Estimated by a model fitted to DFT

[ML-r2SCAN+rVV10] cubic YIr2(110)/cubic ScS(100) interface: W_sep = 2.89 J/m²
[ML-r2SCAN+rVV10] tetragonal YSi2(101)/hexagonal Sm(0001) interface: W_sep = 2.48 J/m²
[ML-r2SCAN+rVV10] tetragonal SnO(001)/rock-salt NaH(100) interface: W_sep = 0.17 J/m²
[ML-r2SCAN+rVV10] C49 ZrSi2(021)/CsCl-type TbZn(111) interface: W_sep = 2.64 J/m²
[ML-r2SCAN+rVV10] hexagonal Ru(0001)/fluorite-type NiSi2(111) interface: W_sep = 4.17 J/m²
[ML-r2SCAN+rVV10] cubic Nb3Pt(100)/orthorhombic Sr3As4(110) interface (remark: this method failed a lab check: work of separation): W_sep = 2.78 J/m²
[ML-r2SCAN+rVV10] Cu(001) on Ta2O5(111) (B-type pentoxide structure) (remark: this method failed a lab check: a work of adhesion's change between two substrates): W_sep = 1.04 J/m²
[ML-r2SCAN+rVV10] L21 Co2FeAl(110)/tetragonal GeO2(110) interface (remark: this method failed a lab check: work of separation): W_sep = 1.63 J/m²
[ML-r2SCAN+rVV10] I4/m Hf5Te4(110) on Pnma Cd2GeAs4(001) (remark: this method failed a lab check: work of separation): W_sep = 1.05 J/m²
[ML-r2SCAN+rVV10] P-6m2 WC(10-11) on Pnnm FeSe2(001) (remark: this method failed a lab check: work of separation): W_sep = 2.87 J/m²
[ML-r2SCAN+rVV10] cubic SrMg(110)/cubic Cu3TaSe4(110) interface (remark: this method failed a lab check: work of separation): W_sep = 1.48 J/m²
[ML-r2SCAN+rVV10] cubic BaNbO3(100)/cubic YMg(110) interface: W_sep = 1.81 J/m²